These calculated values have been blurred a little, so none is exact

approximate HSE06 run on monoclinic HfO2, Sn substituting for Hf paired with W at a Hf site finished: transition level for +2/+1 relative to the VBM = 2.88 eV